Sc2In8PtAu2 (space group R3m) / ML-r²SCAN / universal anisotropy index 0.3
MgMn2O7Sn (space group C2, monoclinic) / ML-r2SCAN+U / universal anisotropy index 1.4
Mg2Rh4Se11Zr (space group Pmmm, orthorhombic) / ML-r²SCAN / universal anisotropy index 0.4
Ir4Nb5 (space group I4/m, tetragonal) / ML-r²SCAN / universal anisotropy index 0.6
ScNbAl4 (space group F-43m) / ML-r²SCAN / universal anisotropy index 0.014
MgPd2Pt (space group P4/mmm, tetragonal) / ML-r²SCAN / universal anisotropy index 1.5
As3Zn (space group Pm-3m, cubic) / ML-r²SCAN / universal anisotropy index 1.8
AgRh2Zn3 (space group P2_1/m, monoclinic) / ML-r²SCAN / universal anisotropy index 1.0